Rough figures, taken from calculations and perturbed at random

Task: estimate the approximate r2SCAN result for Bi on the Si site paired with a Si vacancy carrying total charge -1 in SiC (F-43m) (3C, unpaired electrons: 2) (remark: The final single points moved r2SCAN's barrier by +0.19 eV, so it depends on the k-points, or on which electronic state a run finds; At the lowest form or the saddle a carrier is only weakly bound, and spreads over much of the supercell; In HSE06 the form with 0 unpaired electrons is 0.09 eV lower, and its own barrier is 4.93 eV).
Answer: hopping barrier for long-range diffusion (in all three dimensions) 4.09 eV

Q: What does approximate HSE06 give for La_Ge–V_Ge pair carrying total charge -5 in rutile GeO2?
A: The hopping barrier for long-range diffusion (along [0 0 1]) is 3.05 eV.

Q: What does approximate r2SCAN give for the -5 state of La(Hf) diffusing via V(Hf) in monoclinic HfO2?
A: The rate-limiting migration barrier (along [0 0 1]) is 3.35 eV.

Q: What does approximate r2SCAN give for Ca_i(+2) in θ-Al2O3?
A: The migration barrier (along [0 1 0]) is 0.75 eV.

Q: What does approximate HSE06 give for Pd_int(+2) in BeO (P63mc) (wurtzite)?
A: The hopping barrier for long-range diffusion (in all three dimensions) is 1.73 eV.